Rough figures, taken from calculations and perturbed at random

4H-SiC, Si on C's site by approximate HSE06 => transition level above valence band (+1/0) 0 eV
monoclinic HfO2 (P21/c), first-neighbour pair formed by a single Nb atom replacing Hf and S on the O sublattice by approximate HSE06 (remark: a level of Nb_Hf–S_O may be missing) => ε(+5/+3) referenced to the valence band edge 1.51 eV